Estimates, from a fitted model

ML-estimated bulk modulus [GPa]
InPOS3 23.3
SnAlPr 70
H2GaC (space group #194) 21.2
RbGaSe2 23.8
AlB2Mo2 (space group #65) 232
Al2.01SiO4.43F1.65H0.35 (space group #62) 159
VSi2HO6 96
Mg2Li 27.9
HfP (space group #225) 157
Yb2Ge4N6C 117
double perovskite ReCoCa2O6 171
Sr2Hf1.68Ti0.32O6 158
AlTiSbO6 (space group Pbcn) 208
Zr10CrB5 141
Pb12Fe4Li 51
Li3Ru2Br9 16.4
RbEuFe4P4 62
MoGe4 129
Hf3Sb4S3 81
Cs0.75K0.25N3 17.9
CsMn2Br5 13.6
PbCdO3 136
ScCa2F7 (space group #14) 72
MgB1.88Si0.12 137